The following values are all machine-learning estimates of the named functional's results, rather than calculations or measurements. Some random noise has been added.

Evaluating the interstitial trapping energy for the vanadium interstitial bound to a cluster of three Bi substituted next to a vacancy in diamond-cubic Ge (remark: all defects neutral) with ML-HSE06 hybrid DFT gives 1.5 eV.
The ML-HSE06 hybrid DFT data give the stepwise interstitial binding energy for interstitial Pd held at a vacancy with two B on neighbouring lattice sites in diamond-cubic Ge (Fd-3m) (remark: all defects neutral) as 3.54 eV.
For a system consisting of the barium–ruthenium complex (Ba_Si–Ru_i) in zinc blende Si0.5Ge0.5 (F-43m, an ordered alloy), the ML-HSE06 hybrid DFT E_b for neutral pair from neutral constituents (energy cost of separating the pair) is about 2.29 eV.
The incremental interstitial binding energy obtained with ML-HSE06 hybrid DFT for Cl at an interstitial site bound to a vacancy whose nearest neighbours include three Te in diamond cubic Si (Fd-3m) (remark: all defects neutral) is 2.6 eV.
For a single vanadium interstitial attached to a monovacancy with four Bi substituted in its first shell in silicon (remark: all defects neutral), the incremental interstitial binding energy at the ML-HSE06 hybrid DFT level of theory is 0.85 eV.
For a defect pair of Ta in an interstitial position and substitutional Ni in diamond cubic Si (Fd$\bar{3}$m), we find the ML-HSE06 hybrid DFT binding energy of the complex for neutral pair from neutral constituents (positive = bound) to be 2.4 eV.
System: an extra Ru atom between lattice sites bound to a vacancy decorated with three Se on adjacent substitutional sites in diamond cubic Si (Fd-3m); functional: ML-HSE06 hybrid DFT; interstitial trapping energy (energy before capture minus energy after, neutral charge states throughout): 1.5 eV.
For reference, the ML-HSE06 hybrid DFT binding energy of the complex for neutral pair from neutral constituents (energy cost of separating the pair) for a substitutional Hf impurity complexed with the Au interstitial (Hf_Si–Auᵢ) in silicon is about 2.5 eV.
Note that the ML-HSE06 hybrid DFT incremental interstitial binding energy for the defect in germanium made by adding an interstitial H atom to a single AsV defect (remark: all defects neutral) is 2.3 eV.
